{"compound": "melt-quenched amorphous SiO₂-P₂O₅-CaO (23.2 mol% CaO and 22 mol% P₂O₅, balance SiO₂)", "method": "ML-r2SCAN+rVV10", "remark": "a learned potential made the glass", "elastic modulus [GPa]": 56}
{"compound": "melt-quenched amorphous Al₀.₉₁Bi₀.₀₉O₁.₅", "method": "ML-r2SCAN+rVV10", "remark": "a learned potential made the glass", "elastic modulus [GPa]": 146}